Mg7Mn8MoN32Sn16 in P-1; ML-r2SCAN+rVV10; cohesive energy Ec 4.3 eV per atom